Every entry in this file is a machine-learned estimate of what the listed functional would return, not a calculated or measured result. Some random noise has been added.

ML-r²SCAN+rVV10 predicts the relaxed work of separation for Cu(111) on lithium metasilicate-structured Li2SiO3(100) with a sheet density of 9.4e14 S atoms per cm² where the two meet (remark: this method failed a lab check: a work of adhesion's change between two substrates) to be 0.5 J/m².
For Au(001)/rutile-structured IrO2(110) with a sheet density of 1.4e15 Zr atoms per cm² between film and substrate (remark: this method has passed no lab check, and failed one on pairs that react), the separation energy per unit area (after relaxation, impurity kept on the side that minimizes the energy) expected from ML-r²SCAN+rVV10 is 4.2 J/m².
For the Cu interstitial added to a complex of one vacancy and four Ge on adjoining lattice sites in diamond cubic Si, the attachment energy (one extra neutral interstitial joining a neutral cluster, positive if bound) expected from ML-HSE06 is 3.82 eV.
Method: ML-r2SCAN; property: work of separation (relaxed, with the impurity staying on whichever surface gives the lower energy); structure: the Bi(0001)/monoclinic tungsten trioxide-structured WO3(-101) interface with an amount of Cl equivalent to 1.17 ML (remark: not checked against measurements); value: 0.2 J/m².
When Co(0001)/Ti-terminated Mn5Si3-structured Ti5Si3(0001) with 2/3 ML of Cl between film and substrate (remark: this method has passed no lab check, and failed one on pairs that react) is treated with ML-r²SCAN+rVV10, the work of separation is 1.08 J/m².
In ML-HSE06, the sequential binding energy (energy with which the preformed neutral cluster holds one further neutral interstitial) associated with interstitial Zn attached to a vacancy decorated with one Zn on adjacent substitutional sites in Ge is 4.1 eV.
For reference, the ML-HSE06 binding energy (isolated defects minus complex) for neutral pair from neutral constituents for the Cl–Ta complex (Cl_Si–Ta_i) in silicon-I is 2.45 eV.
The ML-HSE06 data give the binding energy (positive if they attract) (between neutral defects) for Cl on O's site next to interstitial Mn in β-Ga2O3 (C2/m) as -0.7 eV.
In the case of TiAl2 on Si(001) with a substitutional Bi atom at the interface (remark: an idealized interface), the segregation energy (minimum dopant energy over interface sites minus its energy within the semiconductor) from ML-r2SCAN is about -0.15 eV.
The ML-r2SCAN number for the segregation energy per atom (most stable interface position minus a position inside the semiconductor) of B substituting for Si sitting between the Cr3Si film and the SiGe(001) surface (remark: an idealized interface) is -1.51 eV.
For a system consisting of a layer of W(110) on a substrate of TaN-terminated ε-Fe2N-structured Ta2N(10-11) with 4.2 atoms/nm² of Zr sandwiched between them (remark: not checked against measurements), the ML-r2SCAN work of separation (relaxed, with the impurity staying on whichever surface gives the lower energy) is 3.1 J/m².
